Machine-learning estimates, not calculations

Crystal & Symmetry & System & Theory & Remark & Result \\
\hline
fluorite CeO2 & - & complex of Y at a site normally held by Ce and Sc substituting for Ce at nearest-neighbour separation & estimated HSE06 & shallow levels aren't counted & ε(0/-2) referenced to the valence band edge 1.12 eV \\
monoclinic HfO2 & P21/c & Na on the Hf sublattice paired with the Hf monovacancy at nearest-neighbour distance & surrogate HSE06 & shallow levels aren't counted & -1/-3 level relative to the VBM 1.88 eV \\
alpha-Ge & - & P-on-Ge substitution immediately neighbouring the Cl interstitial & estimated HSE06 & shallow levels aren't counted & transition level above valence band (+1/0) 0.38 eV \\
4H-SiC & - & Pd on Si's site next to Se on C's site & ML-estimated HSE06 & shallow levels aren't counted & 0/-1 level, VBM-referenced 3.07 eV \\
α-Al2O3 & - & As on Al's site next to Cl on O's site & ML-HSE06 & shallow levels aren't counted & transition level above valence band (-1/-2) 7.37 eV \\
α-quartz SiO2 & P3221 & Zn on Si's site next to interstitial vanadium (V, which isn't a vacancy) & ML-estimated hybrid DFT (HSE06) & shallow levels aren't counted & ε(2+/+) − E$_v$ 0.33 eV \\
monoclinic ZrO2 & - & nearest-neighbor pair of nickel replacing a zirconium atom and a F_O substitution & estimated HSE06 & shallow levels aren't counted & transition level for +1/0 relative to the VBM 1.27 eV \\
rutile SnO2 & - & complex of Lu substituting for Sn and Nb on the Sn site & estimated HSE06 & shallow levels aren't counted & (+1/0) level measured from the valence band maximum 0.35 eV \\
wurtzite GaN & - & nitrogen atom at an interstitial site beside yttrium in place of one gallium atom & ML-estimated HSE06 & shallow levels aren't counted & 0/-1 thermodynamic level (from VBM) 2.41 eV \\
diamond cubic Si & - & nearest-neighbour configuration of Ti occupying one Si site and the Pd-on-Si substitution & ML-predicted HSE06 & shallow levels aren't counted & transition level above valence band (0/-1) 0.92 eV \\
CuAu-I ordered InGaAs2 & - & substitutional W on the In site in the first coordination shell of a single Cl atom replacing As, an ordered alloy & surrogate HSE06 & shallow levels aren't counted & location of ε(+2/+1) above the valence band edge 0.27 eV \\
h-BN & P63/mmc & F-on-N substitution and Zn on the B sublattice side by side & ML-HSE06 & shallow levels aren't counted & transition level for +1/0 relative to the VBM 3.75 eV \\
hexagonal La2O3 & P-3m1 & substitutional As on the La site paired with the Ta-on-La substitution at nearest-neighbour distance & ML-estimated HSE06 & shallow levels aren't counted & location of ε(+4/+2) above the valence band edge 2.44 eV \\
wurtzite AlN & P63mc & complex of Cl replacing a N atom and interstitial Co & ML-estimated HSE06 & shallow levels aren't counted & (+3/+2) level measured from the valence band maximum 3.16 eV \\
β-Si3N4 & - & Sr on the Si sublattice with a single Re atom replacing Si as its nearest neighbour & ML-predicted HSE06 & shallow levels aren't counted & E(+2/+1) − E_VBM 0.57 eV \\
zinc-blende ZnSe & - & Lu_Zn-Sb_Zn complex & estimated HSE06 & shallow levels aren't counted & thermodynamic +1/0 level above the valence band 1.71 eV \\
InGaZnO4 & P2/m & Li_In substitution beside Al in place of one Ga atom, an ordered alloy & ML-predicted HSE06 & shallow levels aren't counted & transition level above valence band (+1/0) 0.31 eV \\
zircon-type ZrSiO4 & - & As on Zr's site next to Nb on Zr's site & ML-predicted HSE06 & shallow levels aren't counted & transition level above valence band (-1/-3) 5.57 eV \\
cubic Y2O3 & Ia-3 & vacancy of O next to interstitial Cu & ML-estimated HSE06 & shallow levels aren't counted & energy of the +1/0 transition above the valence band top 4.9 eV \\
zinc-blende SiGe & - & F_Si-In_Si pair, an ordered alloy & estimated HSE06 & shallow levels aren't counted & transition level above valence band (0/-1) 0.89 eV \\
α-SnO & P4/nmm & vacancy of O next to interstitial vanadium (V, which isn't a vacancy) & ML-estimated HSE06 & shallow levels aren't counted & (+1/+2) defect level above the top of the valence band 0.54 eV \\
zinc-blende GaAs & - & complex of Ti substituting for Ga and interstitial Cu & surrogate HSE06 & shallow levels aren't counted & +1/-1 charge-state transition energy above the VBM 1.28 eV \\
Hf0.5Zr0.5O2 in hafnia's polar orthorhombic form, with Hf and Zr in alternate (001) planes & - & interstitial Na beside a C_Zr substitution & ML-HSE06 & shallow levels aren't counted & transition level above valence band (-3/-4) 5.15 eV \\
beta-Ga2O3 & C2/m & Ba_Ga-Mn_Ga pair & estimated HSE06 & shallow levels aren't counted & +2/+1 charge-state transition energy above the VBM 0.54 eV \\
tetragonal SrTiO3 & I4/mcm & nearest-neighbor pair of a Cu atom at an interstitial site and a Na atom occupying a Sr site & estimated HSE06 & shallow levels aren't counted & +2/+1 ionization level above the VBM 0.48 eV \\
anatase TiO2 & - & nearest-neighbor pair of interstitial manganese and a Zr_Ti substitution & ML-HSE06 & shallow levels aren't counted & ε(+3/+2) referenced to the valence band edge 1.95 eV \\
zinc-blende BAs & - & F_As-Se_As pair & surrogate HSE06 & shallow levels aren't counted & energy of the +1/0 transition above the valence band top 0.98 eV \\
HfSiO4 & I41/amd & nearest-neighbor pair of Sr in place of one Si atom and La on the Hf site & ML-predicted HSE06 & shallow levels aren't counted & ε(+2/+1) − E_V 0.37 eV \\
zinc-blende CdTe & - & As on Te's site next to Ti on Cd's site & estimated HSE06 & shallow levels aren't counted & energy of the +1/0 transition above the valence band top 1.16 eV \\
C & Fd-3m & O occupying one C site immediately neighbouring Se on the C sublattice & ML-predicted HSE06 & shallow levels aren't counted & ε(-1/-2) − E_V 5.18 eV \\
zinc-blende GaP & - & F on P's site next to interstitial Cu & ML-predicted HSE06 & shallow levels aren't counted & transition level above valence band (+3/+1) 0.4 eV \\
zinc-blende AlAs & - & interstitial Cr next to interstitial Fe & ML-predicted HSE06 & shallow levels aren't counted & transition level above valence band (+2/+1) 0.7 eV \\